a-Sb53Te12Se35 | ML-r2SCAN with HSE06's shift (remark: a learned potential made the glass; this method failed a lab check) | predicted Eg (Tauc): 0.60 eV
Na2GeSe2S in Fddd, (110) surface, from the bulk band edges | ML-r2SCAN+rVV10 | ionization potential (IP): 5.50 eV
CdSSe (Se content 12.5%)/Al0.6875Ga0.3125As0.8125Sb0.1875, coherently strained to (001)-oriented GaAs | ML-HSE06 + spin-orbit coupling (remark: this method failed a lab check) | CBM of Al0.6875Ga0.3125As0.8125Sb0.1875 relative to CdS0.875Se0.125: 0.97 eV
Na4HgSe3 in Cc, (010)-oriented surface | ML-r2SCAN+rVV10 | surface energy per unit area: 0.37 J/m²
Sr2PdIn6 in P-3m1 | ML-r2SCAN | ħω_p: 4.72 eV
Ag2Cu2TeO6 in C2/m, (10-1)-oriented surface, from the bulk band edges | ML-r2SCAN | ionization potential (IP): 5.62 eV
CuCdGaTe3 in Cm, V_Ga center | ML-r2SCAN+rVV10 with HSE06 band edges (remark: further charges may be stable) | transition level ε(0/-) measured from the VBM: 0.00 eV
a-Ge25Te28Se47 | ML-r2SCAN+rVV10 (remark: a learned potential made the glass) | density ρ: 4.63 g/cm³